- Cu4GeO4 [Immm], (001) surface: ML-r2SCAN IP 5.10 eV
- Ca2Sn(001)/PtSi(101) stack: ML-r2SCAN+rVV10 (remark: this method failed a lab check) work of separation W_sep 2.10 J/m2